Predictions of a model fitted to DFT for known or invented materials (not calculations):

With ML-r2SCAN, we obtain for amorphous HfO2 covered by Ti3Sc (remark: a learned potential made the glass) an unrelaxed W_sep of 4.27 J/m².